Learned estimates of DFT results for materials that may not exist:

When the rhombohedral antimony(0001)/cubic rubidium oxide (111) interface is calculated with ML-r²SCAN+rVV10 (remark: this method failed a lab check), the work of separation is 0.3 J/m².
When Ca4Th3Bi2Te12S in Cm is calculated with ML-r²SCAN+rVV10, the estimated band gap is 1.2 eV.